melt-quenched amorphous tantalum silicon gallium oxide (Ta0.5Si0.46Ga0.04O2.23) was studied in ML-r²SCAN with HSE06's shift (remark: a learned potential made the glass; this method failed a lab check), where its predicted optical band gap Eg from the Tauc plot equals 5.06 eV.

Within ML-r²SCAN with HSE06's shift, melt-quenched amorphous Y30.4B11.2O50.2N8.2 (remark: a learned potential made the glass; this method failed a lab check) is found to have a predicted optical band gap Eg from the Tauc plot of 4.34 eV.

Within ML-r²SCAN with HSE06's shift, amorphous Te42Ge21Mo19Ti18 oxide (remark: a learned potential made the glass; this method failed a lab check) is found to have a predicted optical band gap Eg from the Tauc plot of 3.68 eV.

melt-quenched amorphous silicon lanthanum tin boron oxide (Si0.36La0.26Sn0.22B0.16O1.79) was studied in ML-r²SCAN with HSE06's shift (remark: a learned potential made the glass; this method failed a lab check), where its predicted optical band gap Eg from the Tauc plot equals 4.85 eV.

melt-quenched amorphous silicon boron strontium oxide (Si0.62B0.28Sr0.1O1.76) was studied in ML-r²SCAN with HSE06's shift (remark: a learned potential made the glass; this method failed a lab check), where its predicted optical band gap Eg from the Tauc plot equals 7.17 eV.

melt-quenched amorphous Hf28.4Zr9O38.2N24.4 was studied in ML-r²SCAN with HSE06's shift (remark: a learned potential made the glass; this method failed a lab check), where its predicted optical band gap Eg from the Tauc plot equals 3.33 eV.

Within ML-r²SCAN with HSE06's shift, amorphous Zr38Hf37P25 oxide (remark: a learned potential made the glass; this method failed a lab check) is found to have a predicted optical band gap Eg from the Tauc plot of 5.44 eV.

melt-quenched amorphous Ti-S-Sb (20 at.% S and 5 at.% Sb, balance Ti) was studied in ML-r²SCAN with HSE06's shift (remark: a learned potential made the glass; this method failed a lab check), where its predicted optical band gap Eg from the Tauc plot equals 2.99 eV.

Within ML-r²SCAN with HSE06's shift, melt-quenched amorphous Te-Se-Ga (37 at.% Se and 7 at.% Ga, balance Te) (remark: a learned potential made the glass; this method failed a lab check) is found to have a predicted optical band gap Eg from the Tauc plot of 0.66 eV.

Within ML-r²SCAN with HSE06's shift, melt-quenched amorphous strontium tantalum lanthanum oxide (Sr0.5Ta0.42La0.08O1.67) (remark: a learned potential made the glass; this method failed a lab check) is found to have a predicted optical band gap Eg from the Tauc plot of 5.23 eV.

Within ML-r²SCAN with HSE06's shift, melt-quenched amorphous Se-Ge-Ba (28 at.% Ge and 11 at.% Ba, balance Se) (remark: a learned potential made the glass; this method failed a lab check) is found to have a predicted optical band gap Eg from the Tauc plot of 1.76 eV.

Within ML-r²SCAN with HSE06's shift, amorphous Ti85Nb8Bi7 oxide (remark: a learned potential made the glass; this method failed a lab check) is found to have a predicted optical band gap Eg from the Tauc plot of 3.90 eV.

Within ML-r²SCAN with HSE06's shift, melt-quenched amorphous germanium zirconium bismuth oxide (Ge0.73Zr0.17Bi0.1O1.95) (remark: a learned potential made the glass; this method failed a lab check) is found to have a predicted optical band gap Eg from the Tauc plot of 4.83 eV.

amorphous Hf45Tm30Si25 oxide was studied in ML-r²SCAN with HSE06's shift (remark: a learned potential made the glass; this method failed a lab check), where its predicted optical band gap Eg from the Tauc plot equals 5.76 eV.

Within ML-r²SCAN with HSE06's shift, melt-quenched amorphous Si32.7Zr4.5O39.6N23.2 (remark: a learned potential made the glass; this method failed a lab check) is found to have a predicted optical band gap Eg from the Tauc plot of 4.03 eV.

melt-quenched amorphous Se-Ge-Sn-S (22 at.% Ge, 13 at.% Sn and 13 at.% S, balance Se) was studied in ML-r²SCAN with HSE06's shift (remark: a learned potential made the glass; this method failed a lab check), where its predicted optical band gap Eg from the Tauc plot equals 1.38 eV.